# Machine-learning estimates for materials that may not exist (not calculations)

Ga$_2$Pt$_7$Sr$_3$ (R-3m)
functional: ML-r2SCAN
remark: probably metallic, and in good metals electrons carry most of the heat
minimum lattice thermal conductivity: 0.639 W/(m K)

Pt3CuB (C2/m)
functional: ML-r2SCAN
largest spin moment within a sphere: 0.35 μB